At the ML-r2SCAN+rVV10 with HSE06 band edges level, rhombohedral RbLaO2(0001) covered by monoclinic In2Si2O7(010) shows a barrier height for holes going from the film to the substrate of -2.0 eV.

At the ML-r2SCAN with HSE06's shift level, amorphous Zr40Ga31Se29 (remark: a learned potential made the glass; this method failed a lab check) shows an estimated Tauc optical gap of 2.3 eV.

According to ML-HSE06 hybrid DFT, KCu4(PO4)3 (P-1) has an estimated Eg of 3.8 eV.

At the ML-r2SCAN meta-GGA level, Co5Ni3 (Cmmm) shows a modulus of elasticity in shear of 100 GPa.